Machine-learning estimates for possibly hypothetical materials (not calculations)

Q: What does ML-DFT (r2SCAN) give for the (211) surface of TiGe2O6 (space group P42/mnm)?
A: The ionization potential is 7.92 eV.

Q: What does ML-DFT (r2SCAN) give for a (110)-oriented cubic SrCaAuAs surface (space group F-43m, #216)?
A: The ionization potential is 3.31 eV.

Q: What does ML-DFT (r2SCAN) give for a (010)-oriented monoclinic LaAsO4 surface (space group P21/c, #14)?
A: The ionization potential is 7.49 eV.

Task: estimate the ML-r²SCAN+U result for a (100)-oriented monoclinic LuMnBO5 surface (space group P21/c, #14).
Answer: ionization potential 6.67 eV

Task: estimate the ML-DFT (r2SCAN) result for a (001)-oriented orthorhombic SrCdSiTe4 surface (space group Ama2, #40).
Answer: ionization potential 4.66 eV

Q: What does ML-DFT (r2SCAN) give for the (100) surface of Y4ThTi2O12 (space group C2/m)?
A: The ionization potential is 5.36 eV.

Q: What does ML-DFT (r2SCAN) give for a (110)-oriented monoclinic SrSnGe3O9 surface (space group C2/c, #15)?
A: The ionization potential is 7.14 eV.

Q: What does ML-r²SCAN+rVV10 give for a (103)-oriented tetragonal Li2TlPS4 surface (space group I-42m, #121)?
A: The ionization potential is 5.67 eV.

Q: What does ML-DFT (r2SCAN) give for a (010)-oriented orthorhombic CsTlZn2S4 surface (space group I222, #23)?
A: The ionization potential is 5.81 eV.

Q: What does ML-DFT (r2SCAN) give for the (100) surface of NbVCo2Ge2 (space group Pm)?
A: The ionization potential is 4.05 eV.

Q: What does ML-DFT (r2SCAN) give for the (100) surface of SrCrP2S6 (space group Fdd2)?
A: The ionization potential is 5.35 eV.

Q: What does ML-r²SCAN+rVV10 give for the (001) surface of AgIn3As2Te2 (space group P-4m2)?
A: The ionization potential is 5.44 eV.